Machine-learning estimates, not calculations

| Formula | System | Theory | Remark | Result |
|---|---|---|---|---|
| wurtzite AlN | Cl interstitial directly beside a single N vacancy | surrogate HSE06 | shallow levels aren't counted | transition level above valence band (+2/+1) 2.2 eV |
| Hf0.5Zr0.5O2 in hafnia's polar orthorhombic form, with Hf and Zr in alternate (001) planes | Cu substituting for Zr as a nearest neighbour of substitutional Mg on the Hf site | ML-HSE06 | - | binding energy of the pair in charge state -5 -0.61 eV |
| B4 ZnO | 1NN complex of Li at an interstitial site with the F-on-O substitution | estimated HSE06 | - | pair binding energy for a Fermi level at mid-gap -0.54 eV |
| bixbyite Sc2O3 | Ba_Sc-Ge_Sc complex | ML-predicted HSE06 | shallow levels aren't counted | transition level for +2/+1 relative to the VBM 0.7 eV |